Surrogate-model predictions for real and hypothetical materials:

BaSr7Cl12O2 (P-6m2) was studied in ML-hybrid DFT (HSE06), where its high-frequency relative permittivity equals 2.87. Within ML-DFT (r2SCAN), Ga4Sc6O15 (R3) is found to have a high-frequency relative permittivity of 4.15. Within ML-DFT (r2SCAN), monoclinic Na₃K₃B₂S₆ (#6) is found to have a high-frequency relative permittivity of 3.21. Within ML-hybrid DFT (HSE06), tetragonal gadolinium chromium oxide GdCr₃O₉ (#98) is found to have a high-frequency relative permittivity of 3.91. triclinic FeGeO₃ (iron metagermanate) (#1) was studied in ML-HSE06, on the structure from r2SCAN+U, where its high-frequency relative permittivity equals 3.79. orthorhombic BVO₄ (#30) was studied in ML-DFT (r2SCAN), where its high-frequency dielectric constant ε∞ (r2SCAN) equals 4.51. Within ML-DFT (r2SCAN), Ra2SrWO6 (C2/m) is found to have a high-frequency dielectric constant ε∞ (r2SCAN) of 4.18. Within ML-HSE06, on the structure from r2SCAN+rVV10, orthorhombic platinum titanium oxide PtTi₁₅O₃₂ (#69) is found to have an ε∞ (HSE06) of 6.04. monoclinic calcium dysprosium tantalum oxide Ca₂DyTaO₆ (#14) was studied in ML-r2SCANh, where its high-frequency relative permittivity equals 3.92. Within ML-hybrid DFT (HSE06), orthorhombic lithium yttrium telluride LiYTe₂ (#63) is found to have a high-frequency relative permittivity of 6.81. monoclinic HgGeO₃ (#15) was studied in ML-DFT (r2SCAN), where its high-frequency relative permittivity equals 4.07. Within ML-DFT (r2SCAN), Na2BiSbSe4 (P21/m) is found to have a high-frequency relative permittivity of 9.8. monoclinic zinc cobalt fluoride ZnCoF₅ (#14) was studied in ML-hybrid DFT (HSE06), where its high-frequency relative permittivity equals 2.57. tetragonal AgBaSF (#129) was studied in ML-DFT (r2SCAN), where its high-frequency dielectric constant ε∞ (r2SCAN) equals 4.71. Within ML-DFT (r2SCAN), Tl3InH6 (P21/c) is found to have a high-frequency dielectric constant ε∞ (r2SCAN) of 6.55. Within ML-HSE06, on the structure from r2SCAN+U, CaLaCrSnO6 (Pc) is found to have an ε∞ (HSE06) of 4.32.